Neural-network predictions (not simulated directly).

Rh3Ti2Zn (#123) by ML-r2SCAN meta-GGA => Drude plasma frequency 3.68 eV
AlSnTi2 (#119) by ML-r2SCAN meta-GGA => Drude plasma frequency 3.57 eV
TiFeGaAl (F-43m) by ML-r2SCAN meta-GGA => Drude plasma frequency 1.34 eV
NbCu2C (P4/nmm) by ML-r2SCAN meta-GGA => Drude plasma frequency 4.51 eV
Ge2Ti3Zr (#107) by ML-r2SCAN meta-GGA => Drude plasma frequency 3.04 eV
LaPd5PtRh (#44) by ML-r2SCAN meta-GGA => Drude plasma frequency 3.71 eV
Mn5PdPt4 (#83) by ML-r2SCAN meta-GGA => Drude plasma frequency 2.85 eV
Ca4RhSi (#15) by ML-r2SCAN meta-GGA => Drude plasma frequency 2.27 eV
P2ScTm2Y (#99) by ML-r2SCAN meta-GGA => Drude plasma frequency 2.65 eV
RhPt5 (Cmmm) by ML-r2SCAN meta-GGA => Drude plasma frequency 7.06 eV
Ga2Mg4N (#141) by ML-r2SCAN meta-GGA => Drude plasma frequency 3.74 eV
B2IrMo2 (#71) by ML-r2SCAN meta-GGA => Drude plasma frequency 4.74 eV
Ba2Si2Zn4Al (I4/mmm) by ML-r2SCAN meta-GGA => Drude plasma frequency 3.83 eV
Ca3In3RhScSn (#7) by ML-r2SCAN meta-GGA => Drude plasma frequency 2.85 eV
Nb5Pd2Se13Y2 (#139) by ML-r2SCAN+rVV10 => Drude plasma frequency 1.74 eV
Al2SrZn (#166) by ML-r2SCAN meta-GGA => Drude plasma frequency 4.47 eV